Approximate values: calculated results with some random noise added.

Applied to migration of the Mg_Ni–V_Ni pair in Ni (No. 225, fcc), approximate r²SCAN gives the highest TS energy among impurity hops as 0.41 eV.
The value we adopt for the approximate HSE Eb (energy released on pairing) for (S_C-S_C)[0] formed from S_C[0] + S_C[0] of substitutional S next to substitutional S in C (No. 227) is 1.95 eV.
Entry for C replacing Al next to Hf replacing Al in corundum (Al2O3) (remark: C_Al–Hf_Al(-3) has rearranged away from the named sites; the host may rearrange around C_Al–Hf_Al(-3); the host may rearrange around C_Al(-3)): approximate r²SCAN Eb (energy released on pairing) for (C_Al-Hf_Al)[3−] formed from C_Al[3−] + Hf_Al[0] = 2.9 eV.
System: a film of Sr3GeO(010) on SiC(100) [F-43m]; functional: approximate r2SCAN+rVV10 with HSE06 band edges; ΔEc (film relative to the substrate): about 0.31 eV.
The approximate r2SCAN+rVV10 with HSE06 band edges result for the ΔEc (film relative to the substrate) of a film of BaTiSi3O9(0001) on CsAu(110) is 0.08 eV.
At the approximate HSE level, the metastable (0/+) defect level above the top of the valence band for Sn replacing Ga next to an As monovacancy in zinc-blende GaAs (remark: Sn_Ga–v_As can rearrange into a lower defect) is about 0.5 eV.
For a-ZrO2 with a crystalline Nb3Rh overlayer, interfacial oxygen 2 nm⁻² (remark: a learned potential made the glass), we find the approximate r²SCAN unrelaxed work of separation to be about 3.26 J/m².
Approximate r²SCAN | Cd on In's site next to S on P's site in zinc-blende InP (F-43m) | lowest energy found relative to the nearest-neighbour configuration for defects 4.9 Å apart in charge state 0 | about 0.24 eV
Note on Be replacing Ga next to Li replacing Ga in wurtzite GaN (remark: the host may rearrange around Be_Ga–Li_Ga(0)): (2−/0) defect level below the bottom of the conduction band with approximate HSE is about 2.12 eV.
With approximate r2SCAN+rVV10, the ideal work of separation (W_sep) for a Ti5Te4(110)/rhombohedral Ga2O3(01-12) junction (remark: this method failed a lab check: work of separation) is about 0.86 J/m².
Modelling O replacing N next to Ti replacing Al in 2H-AlN with approximate r²SCAN, one finds that the lowest energy found relative to the nearest-neighbour configuration for defects 4.37 Å apart in charge state +2 is -0.34 eV.
With approximate HSE, the ΔE (main interface site → interstitial site in Si interior) for interfacial Br_i in Si0.5Ge0.5/Si(001) (1.69×10¹⁴ cm⁻²) (remark: the alloy is an ordered stand-in) is 0.15 eV.
For a film of YF3(101) on BaTe3(100), the approximate r2SCAN+rVV10 with HSE06 band edges ΔEc (film relative to the substrate) is about 2.5 eV.
The approximate r²SCAN value of the single-vacancy formation energy for migration of the Au_Al–V_Al pair in Al (No. 225, fcc) is 0.46 eV.
Within approximate r²SCAN, the unrelaxed work of separation for a-Al2O3 with a crystalline W3Cr overlayer, interfacial oxygen 7 nm⁻² (remark: a learned potential made the glass) comes to about 2.8 J/m².
